Surrogate-model predictions

Within ML-estimated HSE06, a W–I defect pair (W_{Hf}–I_{O}) in polar orthorhombic hafnia (space group Pca21) is found to have a binding energy (positive if they attract) (Fermi level at the host's own trapped hole's level) of -0.9 eV.
A Zr–Sc defect pair (Zr_{Si}–Sc_{Si}) in β-silicon nitride was studied in ML-estimated HSE06, where its binding energy (positive if they attract) (between neutral defects) equals 0.15 eV.
A Mn–P defect pair (Mn_{i}–P_{Al}) in AlN (aluminum nitride) was studied in ML-estimated HSE06, where its binding energy (positive if they attract) (P_Al(-1) + Mn_i(0) → P_Al–Mn_i(-1)) equals 2.15 eV.
A Cu–N defect pair (Cu_{i}–N_{Si}) in Si (silicon) was studied in surrogate HSE06, where its binding energy (positive if they attract) (Fermi level at mid-gap) equals 1.15 eV.
Within ML-predicted HSE06, Ga on P's site next to Ga on P's site in zinc-blende InP (space group F-43m) is found to have a binding energy (positive if they attract) (Fermi level at mid-gap) of 0.85 eV.
A S–Be defect pair (S_{O}–Be_{Zn}) in ZnO (zinc oxide) was studied in estimated HSE06, where its binding energy (positive if they attract) (Be_Zn(0) + S_O(+2) → Be_Zn–S_O(+2)) equals 0.67 eV.
Mo on Ga's site next to Na on Ga's site in zinc-blende GaAs (space group F-43m) was studied in ML-estimated HSE06, where its binding energy (positive if they attract) (between neutral defects) equals 1.66 eV.
Within ML-estimated HSE06, a vacancy–S defect pair (V_{O}–S_{O}) in MgO (magnesium oxide) is found to have a binding energy (positive if they attract) (S_O(0) + v_O(+2) → S_O–v_O(+2)) of 0.65 eV.